A fitted model's guesses for real and hypothetical materials.

cubic Zr7ReN8 (Fm-3m) was studied in ML-r2SCAN meta-GGA, where its formation energy per atom equals -1.68 eV/atom.
trigonal SrMnZnP2 (P3m1) was studied in ML-r2SCAN meta-GGA, where its formation energy per atom equals -0.91 eV/atom.